ML estimates (not simulated directly):

1. TeCl in P3̄m1, (101̄1) surface: ML-r2SCAN+D4 valence band maximum below the vacuum level 6.32 eV